We used a machine-learned model to estimate what the named method would give for every value below; these are not calculations or measurements. Some random noise has been added.

In the surrogate r²SCAN+rVV10 description of the Ag(111)/MnP-type NiGe(111) boundary decorated with F at 12.3 atoms per nm² (remark: this method has passed no lab check, and failed one on pairs that react), the relaxed separation work is about 1.5 J m-2.
Using surrogate r2SCAN, we find that the film-substrate work of separation (including relaxation, with the impurity remaining on the surface where it is more stable) for the In(101)/VSi-terminated A15-type V3Si(001) stack with 1.1e15 B atoms per square centimetre between the layers (remark: not checked against measurements) is 1.0 J m-2.
Surrogate r²SCAN+rVV10 puts the work of adhesion (energy per area to part the interface into relaxed surfaces, leaving the impurity where the energy is lower) for sinoite-type Si2N2O(010) covered first with an amount of C equivalent to 0.79 ML and then with Cr(110) (remark: this method failed its lab check) at 1.54 J m-2.
The predicted relaxed film-substrate work of separation for Nb(110) on β-YF3-type YF3(010) with H impurities at 1.3e15 cm⁻² trapped beneath the film (remark: not checked against measurements), using surrogate r2SCAN, is 0.2 J m-2.
For a system consisting of Cu(111) on rock salt-type LiF(110) with C impurities at 9.9e14 cm⁻² trapped beneath the film (remark: not checked against measurements), the surrogate r2SCAN interfacial work of separation (both surfaces relaxed, impurity retained by the one that binds it more strongly) is 0.15 J m-2.
